| compound | symmetry | system | method | remark | formation energy with Fermi level in mid gap [eV] |
|---|---|---|---|---|---|
| In<sub>7</sub>GaSe<sub>8</sub> | #160 | interstitial Se (Se<sub>i</sub>), in the growth that favours it most | ML-r2SCAN+rVV10 with HSE06 band edges | further charges may be stable | 1.30 |